# Output of a DFT surrogate for real and hypothetical materials

- Al0.625Ga0.375P–In0.1875Al0.8125As heterointerface, coherently strained to (001)-oriented GaAs: ML-HSE06+SOC estimated Eg(In0.1875Al0.8125As) 1.8 eV
- orthorhombic BaCaMn2Si2 (#28): ML-r²SCAN shear-wave speed cs 2.8 km s⁻¹
- Sn(100) on ScB2(10−11): ML-r2SCAN+rVV10 (remark: this method failed a lab check) Young contact angle θY 0 deg
- monoclinic SrLaPt2 (#12): ML-r²SCAN ε″ (interband, 1 eV) 12
- tetragonal La2ScPd2 (#127): ML-r²SCAN Young's modulus E 45 GPa
- orthorhombic Ba3InAsTe7 (#62), (101) facet, from the bulk band edges: ML-r2SCAN+rVV10 E_vac − E_CBM 4.1 eV
- monoclinic K3ThCl9 (#9): ML-r²SCAN cohesive energy Ec 3.6 eV/atom
- tetragonal Ni2RhGa3 (#123): ML-r²SCAN lowest plasmon frequency 18 eV